Estimates for ideal, clean interfaces

{"compound": "Ti5Te4(100)/Li2CeP2(0001)", "method": "ML-predicted r2SCAN+rVV10", "remark": "this method failed a lab check: work of separation", "work of separation [J m-2]": 0.3}
{"compound": "P6/mmm ThNi2(0001) on Pnma Sr3GeO(100)", "method": "ML-predicted r2SCAN+rVV10", "remark": "this method failed a lab check: work of separation", "work of separation [J m-2]": 1.8}
{"compound": "Rh(100)/Ni2B(101)", "method": "ML-predicted r2SCAN+rVV10", "work of separation [J m-2]": 4.6}
{"compound": "RbAu(100)/KTaO3(100)", "method": "ML-predicted r2SCAN+rVV10", "work of separation [J m-2]": 0.9}
{"compound": "SrS2(100)/AgAlTe2(103)", "method": "ML-predicted r2SCAN+rVV10", "work of separation [J m-2]": 0.6}
{"compound": "AuZn(100)/SiC(100) [F-43m]", "method": "ML-predicted r2SCAN+rVV10", "remark": "this method failed a lab check: work of separation", "work of separation [J m-2]": 4.2}
{"compound": "V3Si(100)/SnTe(110)", "method": "ML-predicted r2SCAN+rVV10", "remark": "this method failed a lab check: work of separation", "work of separation [J m-2]": 2.2}
{"compound": "P6/mmm YB2(10-11) on P63/mmc Ti3Al(0001)", "method": "ML-predicted r2SCAN+rVV10", "work of separation [J m-2]": 3.4}
{"compound": "F-43m BeS(100) on Fm-3m NaI(100)", "method": "ML-predicted r2SCAN+rVV10", "work of separation [J m-2]": 0.4}
{"compound": "TaB2(10-11)/HoRh(111)", "method": "ML-predicted r2SCAN+rVV10", "work of separation [J m-2]": 3.3}
{"compound": "Pb(001) on MgWO4(010) (wolframite structure)", "method": "ML-predicted r2SCAN+rVV10", "remark": "this method failed a lab check: a work of adhesion's change between two substrates", "work of separation [J m-2]": 0.3}
{"compound": "VNi3(101)/Bi2O2Se(112)", "method": "ML-predicted r2SCAN+rVV10", "remark": "this method failed a lab check: work of separation", "work of separation [J m-2]": 3.1}
{"compound": "SrO(110) with an Au(111) overlayer", "method": "ML-predicted r2SCAN+rVV10", "remark": "this method failed a lab check: a work of adhesion's change between two substrates", "work of separation [J m-2]": 1.1}
{"compound": "Na(110)/Cu6Sn5(100)", "method": "ML-predicted r2SCAN+rVV10", "work of separation [J m-2]": 1.2}
{"compound": "Ag2GeS3(100)/CaAgAs(10-10)", "method": "ML-predicted r2SCAN+rVV10", "work of separation [J m-2]": 1}
{"compound": "NdHg(100)/VB2(10-11)", "method": "ML-predicted r2SCAN+rVV10", "work of separation [J m-2]": 2.9}
{"compound": "Sr(0001)/LiGa(111)", "method": "ML-predicted r2SCAN+rVV10", "work of separation [J m-2]": 1.1}
{"compound": "ScN(100)/MgCl2(0001)", "method": "ML-predicted r2SCAN+rVV10", "work of separation [J m-2]": 0.3}
{"compound": "Bi2O2Se(103)/Rb2Te(110)", "method": "ML-predicted r2SCAN+rVV10", "work of separation [J m-2]": 0.5}
{"compound": "Pt3Ge2(100)/Ta5Si3(110)", "method": "ML-predicted r2SCAN+rVV10", "work of separation [J m-2]": 4.4}
{"compound": "P-3m1 ZrTe2(0001) on P21 Te2O5(100)", "method": "ML-predicted r2SCAN+rVV10", "remark": "this method failed a lab check: work of separation", "work of separation [J m-2]": 0.2}
{"compound": "TaSi2(0001)/BaGeF6(11-20)", "method": "ML-predicted r2SCAN+rVV10", "remark": "this method failed a lab check: work of separation", "work of separation [J m-2]": 0.7}
{"compound": "Cu3Au(110)/Bi4Si3O12(110)", "method": "ML-predicted r2SCAN+rVV10", "remark": "this method failed a lab check: work of separation", "work of separation [J m-2]": 1}
{"compound": "LaSb5O12(10-14)/Gd2Ti2O7(110)", "method": "ML-predicted r2SCAN+rVV10", "work of separation [J m-2]": 1.1}